Machine-learning estimates, not calculations

Calculations on bcc Mo(110) deposited on tetragonal LuVO₄(100) with ML-predicted r²SCAN+rVV10 (remark: this method failed a lab check: work of separation) yield a work of separation of 1.3 J m⁻².
Calculations on CsCl-type NdZn(111) deposited on cubic TiPtSn(100) with ML-predicted r²SCAN+rVV10 (remark: this method failed a lab check: work of separation) yield a work of separation of 2.7 J m⁻².
With ML-predicted r²SCAN+rVV10, we obtain for cubic Fe₄N(100) deposited on orthorhombic Bi₂SiO₅(110) (remark: this method failed a lab check: work of separation) a work of separation of 2.3 J m⁻².
Calculations on tetragonal CrO₂(100) deposited on orthorhombic Zr₂Se(100) with ML-predicted r²SCAN+rVV10 yield a work of separation of 2.5 J m⁻².
With ML-predicted r²SCAN+rVV10, we obtain for C2/c Cu6Sn5(001) on Pnma IrGe(011) a work of separation of 2.4 J m⁻².
Calculations on I4/mmm BaO2(001) on I4/m Ba2CaWO6(110) with ML-predicted r²SCAN+rVV10 yield a work of separation of 0.6 J m⁻².
With ML-predicted r²SCAN+rVV10, we obtain for orthorhombic YGe₃(001) deposited on hexagonal Mo₂GaC(0001) a work of separation of 3.7 J m⁻².
With ML-predicted r²SCAN+rVV10, we obtain for P4/mbm Nb3Si2(100) on I4/mmm HfH2(101) a work of separation of 2.8 J m⁻².
Calculations on hexagonal Nb₃Se₄(10-10) deposited on TiSi₂(010) (Cmcm) with ML-predicted r²SCAN+rVV10 yield a work of separation of 1.8 J m⁻².
With ML-predicted r²SCAN+rVV10, we obtain for Fd-3m LiZn(100) on R-3m SrCN2(01-12) (remark: this method failed a lab check: work of separation) a work of separation of 0.6 J m⁻².
Calculations on hexagonal Y₅Ge₃(0001) deposited on trigonal BaMg₂Bi₂(0001) with ML-predicted r²SCAN+rVV10 (remark: this method failed a lab check: work of separation) yield a work of separation of 2.1 J m⁻².
Calculations on C15 YPt₂(111) deposited on cubic Rb₂Se(111) with ML-predicted r²SCAN+rVV10 (remark: this method failed a lab check: work of separation) yield a work of separation of 1.2 J m⁻².
Calculations on TiN(001) on tetragonal zirconia-structured HfO₂(001) with ML-predicted r²SCAN+rVV10 (remark: this method failed a lab check: a work of adhesion's change between two substrates) yield a work of separation of 1 J m⁻².
Calculations on Ce(001) on Ta2Si(101) (CuAl2 structure) with ML-predicted r²SCAN+rVV10 (remark: this method has passed no lab check, and failed one on pairs that react) yield a work of separation of 3.1 J m⁻².
With ML-predicted r²SCAN+rVV10, we obtain for P-6m2 MoP(10-10) on Fm-3m CoSi2(111) a work of separation of 2.4 J m⁻².
Calculations on hexagonal WC(10-10) deposited on tetragonal MoO₂(101) with ML-predicted r²SCAN+rVV10 yield a work of separation of 2.5 J m⁻².